Estimates, from a fitted model

Columns: ML-estimated energy gap [eV]; ML-estimated melting temperature [K]; ML-estimated Debye temperature θ_D [kelvins]; ML-estimated bulk modulus [GPa]; ML-estimated shear modulus [GPa]
Mg0.99Ni0.01O, 6.9 3036 956 163 134
Ca2Mo3O8, 1.2 1751 492 135 61
BaGaAl0.4In0.6Se4, 2.8 1323 203 33.5 18.4
Sc2FeSe4, 1.3 1604 261 66 25.5
Tl2GeSe3, 1.4 734 126 19.8 8.6
Cu0.1Mn0.9Cr2O4, 2.7 2244 538 191 66
S0.94Te0.06, 2.4 409 181 10.6 6.7
Li2ZnZrO4, 4.8 1756 545 117 65